| compound | functional | remark | result |
|---|---|---|---|
| non-crystalline Mg0.57Mo0.03B0.4 | ML-r2SCAN | a learned potential made the glass; the modulus is about 15% above a fully relaxed glass's | Young's modulus 68 GPa |
| a-ZrO2 with an AuCo overlayer, with 4.5 O/nm² at the interface | ML-r2SCAN | a learned potential made the glass | unrelaxed work of separation 2.4 J/m² |